Approximate values from a learned model.

With ML-DFT (r2SCAN), we obtain for sodium orthotantalate in Pmn2₁, no. 31 a bulk elastic modulus of 46.0 GPa. Calculations on the Ta₂C(0001)/MgMoN₂(10-10) interface with ML-r2SCAN+rVV10 (remark: this method failed a lab check) yield an interface separation energy of 2.99 J/m2. With ML-r2SCAN on a learned potential's paths, we obtain for P migration by the vacancy mechanism in MoP2O8 in P21212 (charge: 2, path: the easiest) a migration energy of 1.95 eV. Calculations on the (100) surface of Ba12Pd6Al in Im-3 with ML-DFT (r2SCAN) yield an E_surf of 0.43 J/m2.